# Learned estimates of DFT results for known or invented materials (not first-principles results)

- monoclinic Tl2CS3 (thallous thiocarbonate) (#15), B(C) center: an ML model of the study of a defect (r²SCAN+rVV10, against HSE06's band edges, with one trapped carrier's self-interaction removed) (remark: further charges may be stable) ΔEf of the defect at midgap under optimal growth conditions for its formation -0.1 eV
- non-crystalline SiO2–SrO–La2O3 (53.1 mol% SiO2, 42.7 mol% SrO, 4.2 mol% La2O3): an ML model of a learned potential mass density 3.7 g/cm^3